Task: estimate the ML-r2SCAN result for Au in the Al matrix (T = 850 K).
Answer: free energy change per solute atom on segregation from the bulk to grain boundaries -0.43 eV

Q: What does ML-r2SCAN give for Zr in the Au matrix (T = 600 K)?
A: The free energy change per solute atom on segregation from the bulk to grain boundaries is -0.20 eV.

Task: estimate the ML-r2SCAN result for W in the Al matrix (T = 700 K).
Answer: free energy change per solute atom on segregation from the bulk to grain boundaries -0.35 eV

Q: What does ML-r2SCAN give for Hg in Ag at 600 K?
A: The free energy change per solute atom on segregation from the bulk to grain boundaries is -0.13 eV.

Task: estimate the ML-r2SCAN result for Zr in the Ta matrix (T = 650 K).
Answer: free energy change per solute atom on segregation from the bulk to grain boundaries -0.53 eV

Q: What does ML-r2SCAN give for Mg in the Co matrix (T = 700 K)?
A: The free energy change per solute atom on segregation from the bulk to grain boundaries is -0.52 eV.

Task: estimate the ML-r2SCAN result for Bi in Cu at 500 K.
Answer: free energy change per solute atom on segregation from the bulk to grain boundaries -1.04 eV

Task: estimate the ML-r2SCAN result for H in Ag at 450 K.
Answer: free energy change per solute atom on segregation from the bulk to grain boundaries -0.01 eV

Q: What does ML-r2SCAN give for Ba in the Pt matrix (T = 750 K)?
A: The free energy change per solute atom on segregation from the bulk to grain boundaries is -1.93 eV.

Q: What does ML-r2SCAN give for Ni in the Ta matrix (T = 500 K)?
A: The free energy change per solute atom on segregation from the bulk to grain boundaries is -1.30 eV.

Q: What does ML-r2SCAN give for H in Rh at 900 K?
A: The free energy change per solute atom on segregation from the bulk to grain boundaries is -0.36 eV.

Q: What does ML-r2SCAN give for Cu in the Rh matrix (T = 550 K)?
A: The free energy change per solute atom on segregation from the bulk to grain boundaries is -0.23 eV.

Q: What does ML-r2SCAN give for iodine in hexagonal close-packed cobalt at 900 K?
A: The free energy change per solute atom on segregation from the bulk to grain boundaries is -1.13 eV.

Q: What does ML-r2SCAN give for K in Ru at 550 K?
A: The free energy change per solute atom on segregation from the bulk to grain boundaries is -1.74 eV.

Task: estimate the ML-r2SCAN result for calcium in hexagonal close-packed cobalt at 900 K.
Answer: free energy change per solute atom on segregation from the bulk to grain boundaries -1.33 eV

Task: estimate the ML-r2SCAN result for Ba in Co at 600 K.
Answer: free energy change per solute atom on segregation from the bulk to grain boundaries -2.21 eV